# Approximate values from a learned model for materials that may not exist

| Compound | Symmetry | Method | Compression modulus [GPa] |
|---|---|---|---|
| LiY2O4 | Fd-3m | ML-r2SCAN | 94 |
| tetragonal Co3Ge4 | I4/mmm, no. 139 | ML-r2SCAN | 152 |
| Mn6Cr5O13 | P31m | ML-r2SCAN+U | 154 |
| Cs2HfO3 | Pnma | ML-r2SCAN+rVV10 | 41.8 |
| NiGa3Ti4O16 | P-1 | ML-r2SCAN+U | 203 |
| monoclinic Sr6P2NCl3 | C2/m, no. 12 | ML-r2SCAN+rVV10 | 39.5 |
| trigonal Rh5Cu2In7ZnMn2 | P3m1, no. 156 | ML-r2SCAN | 125 |
| monoclinic Sn4PdK6Cl24 | C2/m, no. 12 | ML-r2SCAN+rVV10 | 14.7 |
| trigonal CaCo2O6 | P-31m, no. 162 | ML-r2SCAN | 135 |
| trigonal IrNiIn4Cr3V9Sc2 | P3m1, no. 156 | ML-r2SCAN | 111 |
| tetragonal ZnPt6Ni | P4/mmm, no. 123 | ML-r2SCAN | 244 |
| orthorhombic Al2Mg5Si2N8 | Pbcn, no. 60 | ML-r2SCAN | 159 |
| monoclinic Cd5MgRb4Te2S6 | P2_1, no. 4 | ML-r2SCAN+rVV10 | 27.7 |
| GaAlSiO4 | Pna21 | ML-r2SCAN | 34.2 |
| triclinic ScNi8B15O32 | P1, no. 1 | ML-r2SCAN+U | 200 |
| orthorhombic Ta4FeB5 | Pmm2, no. 25 | ML-r2SCAN | 289 |
| orthorhombic In2Sr3P4 | Pnnm, no. 58 | ML-r2SCAN+rVV10 | 49.9 |
| monoclinic Mn2O2CN2 | C2/m, no. 12 | ML-r2SCAN | 90 |
| C7H14Ag2N4S2 | P-1 | ML-r2SCAN | 15.2 |
| tetragonal Pd5As3 | P4/ncc, no. 130 | ML-r2SCAN+rVV10 | 147 |
| SrPtAgGa2 | P4/nmm | ML-r2SCAN | 81 |
| cubic Mg23La6Si | Fm-3m, no. 225 | ML-r2SCAN | 39.6 |
| monoclinic InCuCa2 | C2/m, no. 12 | ML-r2SCAN | 34.6 |
| trigonal Pt4Pd3Ga8Zr9La8 | P3m1, no. 156 | ML-r2SCAN | 91 |
| Ca4AlSi3 | Imm2 | ML-r2SCAN | 51.3 |
| rhombohedral Ba3SeO6 | R-3, no. 148 | ML-r2SCAN | 92 |
| tetragonal Cu4YLaB4C2 | I4/mmm, no. 139 | ML-r2SCAN | 155 |
| VPO5 | P2/c | ML-r2SCAN+rVV10 | 48.2 |
| ScNbPd2Sn2 | Pmn21 | ML-r2SCAN | 126 |
| monoclinic GaZnY2P2 | Cm, no. 8 | ML-r2SCAN | 83 |
| Ta24MnIn16Ga8Cu7Pt16 | I4/mmm | ML-r2SCAN | 164 |
| VReB | Pmma | ML-r2SCAN | 330 |